Calculated results with some random noise added

wurtzite BeO (P6_3mc, hexagonal), migration of the In_Be–V_Be pair, charge state -1 | approximate DFT-r2SCAN | barrier to migration along the (0 0 1) plane: 2.03 eV
wurtzite GaN (P63mc), P on N's site next to P on N's site | approximate DFT-HSE06 | E_b (energy cost of separating the pair) for P_N[1+] + P_N[1+] → (P_N–P_N)[2+]: 1.78 eV
MgO (Fm-3m), B migration by the interstitial mechanism, rock-salt, charge +3 | approximate DFT-r2SCAN | 3D migration barrier: 2.39 eV
zincblende Si0.5Ge0.5 (F-43m, cubic), complex of a gallium substitutional on silicon and a gallium substitutional on silicon, an ordered alloy | approximate DFT-HSE06 | E_b (energy cost of separating the pair) for neutral defects: 0.13 eV
4H-SiC (P63mc), N on C's site next to interstitial N | approximate DFT-HSE06 (remark: N_i can rearrange into a lower defect) | E_b (energy cost of separating the pair) for N_C[1+] + N_i[0] → (N_C–N_i)[1+]: -0.1 eV
monoclinic HfO2 (P21/c), W on Hf's site next to Y on Hf's site | approximate DFT-HSE06 | E_b (energy cost of separating the pair) for W_Hf[1-] + Y_Hf[1-] → (W_Hf–Y_Hf)[2-]: -0.14 eV
α-quartz SiO2, complex of a fluorine substitutional on oxygen and an oxygen vacancy | approximate DFT-HSE06 (remark: F_O–v_O(+3) may not be converged) | transition level (1+/3+) above E_v: 2.14 eV
alpha-Al2O3 (R-3c), C on Al's site next to a vacancy of O | approximate DFT-HSE06 (remark: a lower state of C_Al–v_O(+4) may be missing; C_Al–v_O(+4) may not be converged; C_Al–v_O can rearrange into a lower defect) | E_b (energy cost of separating the pair) for p-type limit, E_F = E_v: -0.31 eV
rhombohedral YOF (R-3m, rhombohedral), Ni_i diffusion, charge state +2, unpaired electrons: 2 | approximate DFT-HSE06 (remark: In r2SCAN the search met a form with two or more host atoms on other elements' sites, 2.5 eV under the path's top) | barrier to migration along the (0 0 1) plane: 2.76 eV
ordered Hf0.5Zr0.5O2 (Pc, monoclinic), complex of a fluorine substitutional on oxygen and a silicon substitutional on hafnium, an ordered alloy | approximate DFT-HSE06 (remark: some electrons of Si_Hf(-2) may be the host's own) | E_b (energy cost of separating the pair) for F_O[1+] + Si_Hf[2-] → (F_O–Si_Hf)[1-]: 0.84 eV
hexagonal BN, complex of a magnesium substitutional on boron and a boron vacancy | approximate DFT-HSE06 (remark: Mg_B–v_B(-1) has rearranged away from the named sites; Mg_B–v_B(-2) may not be converged; Mg_B–v_B can rearrange into a lower defect) | double acceptor level (2-/1-) above E_v: 2.79 eV
monoclinic ZrO2 (P2_1/c, monoclinic), complex of a carbon substitutional on oxygen and a chlorine substitutional on oxygen | approximate DFT-HSE06 (remark: a level of C_O–Cl_O may be missing) | transition level (1-/3+) above E_v: 3.03 eV